Calculated results with some random noise added

We ran approximate DFT-HSE06 on the complex formed by magnesium on the aluminum site and zinc on the aluminum site in corundum (Al2O3) and found that its (2-/-) double acceptor level below the conduction band is 6.89 eV.

When the complex formed by fluorine on the oxygen site and sodium on the magnesium site in periclase (MgO) is calculated with approximate DFT-HSE06, the E_bind for F_O^• + Na_Mg′ -> (F_O-Na_Mg)^× (energy released on pairing) is 0.54 eV.

We ran approximate DFT-HSE06 on the complex formed by gallium on the hafnium site and tungsten on the hafnium site in ordered Hf0.5Zr0.5O2 [Pc, no. 7] (ordered mixed crystal) (remark: a level of Ga_Hf–W_Hf may be missing) and found that its E_bind for Ga_Hf^× + W_Hf^•• -> (Ga_Hf-W_Hf)^•• (energy released on pairing) is 0.66 eV.

When the complex formed by phosphorus on the silicon site and a hafnium vacancy defect in zircon-type HfSiO4 is calculated with approximate DFT-HSE06 (remark: P_Si–v_Hf can rearrange into a lower defect), the E_bind for neutral pair from neutral constituents (energy released on pairing) is 5.69 eV.

When the complex formed by aluminum on the silicon site and nitrogen on the oxygen site in quartz (SiO2) [P3_221, no. 154] is calculated with approximate DFT-HSE06, the E_bind for Al_Si^× + N_O^× -> (Al_Si-N_O)^× (energy released on pairing) is 1.65 eV.

We ran approximate DFT-HSE06 on the complex formed by beryllium on the gallium site and a gallium vacancy defect in zincblende GaAs (remark: Be_Ga–v_Ga can rearrange into a lower defect; v_Ga can rearrange into a lower defect) and found that its E_bind for Be_Ga′ + Vac_Ga′ -> (Be_Ga-Vac_Ga)′′ (energy released on pairing) is -0.57 eV.

When the complex formed by substitutional zinc and a carbon interstitial defect in diamond cubic Si is calculated with approximate DFT-HSE06 (remark: Zn_Si–C_i(0) can rearrange into a lower defect; Zn_Si–C_i(0) has rearranged away from the named sites; the host may rearrange around Zn_Si–C_i(0); Zn_Si–C_i can rearrange into a lower defect), the (-/0) acceptor level above the valence band is 0.74 eV.

We ran approximate DFT-HSE06 on a vacancy of Mo next to a vacancy of Mo in 2H-MoS2 [P63/mmc] (remark: v_Mo–v_Mo(-1) can rearrange into a lower defect; v_Mo–v_Mo can rearrange into a lower defect; the host may rearrange around v_Mo–v_Mo(-1)) and found that its E_bind for Vac_Mo′ + Vac_Mo^× -> (Vac_Mo-Vac_Mo)′ (energy released on pairing) is 2.99 eV.

We ran approximate DFT-HSE06 on the complex formed by magnesium on the titanium site and nitrogen on the oxygen site in anatase (TiO2) and found that its E_bind for neutral pair from neutral constituents (energy released on pairing) is 3.18 eV.

When the complex formed by carbon on the gallium site and iron on the gallium site in wurtzite GaN [P6_3mc, no. 186] is calculated with approximate DFT-HSE06, the E_bind for C_Ga^•• + Fe_Ga^× -> (C_Ga-Fe_Ga)^•• (energy released on pairing) is 0.27 eV.

When interstitial vanadium diffusion in zincblende ZnS (2+ charge state, unpaired electrons: 3) is calculated with approximate DFT-HSE06 (remark: By the program's test, r2SCAN's top is a crossing of two electronic states, and not a smooth saddle), the three-dimensional migration energy is 1.1 eV.

We ran approximate DFT-HSE06 on the complex formed by boron on the silicon site and antisite carbon on the silicon sublattice in 4H-SiC and found that its E_bind for B_Si^× + C_Si^× -> (B_Si-C_Si)^× (energy released on pairing) is 0.22 eV.

We ran approximate DFT-HSE06 on the complex formed by magnesium on the hafnium site and strontium on the hafnium site in ferroelectric orthorhombic HfO2 and found that its E_bind for Mg_Hf′′ + Sr_Hf′′ -> (Mg_Hf-Sr_Hf)′′′′ (energy released on pairing) is -0.38 eV.

When the complex formed by carbon on the oxygen site and germanium on the gallium site in monoclinic Ga2O3 is calculated with approximate DFT-HSE06, the (-/0) acceptor level below the conduction band is 0.43 eV.

When the complex formed by carbon on the oxygen site and gallium on the indium site in bixbyite In2O3 is calculated with approximate DFT-HSE06 (remark: C_O–Ga_In(+6) may not be converged; C_O(+6) may not be converged), the E_bind for Fermi level at the host's own trapped hole's level (energy released on pairing) is 1.29 eV.

We ran approximate DFT-HSE06 on interstitial vanadium diffusion in zincblende GaP (neutral charge state, unpaired electrons: 5) and found that its three-dimensional migration energy is 0.68 eV.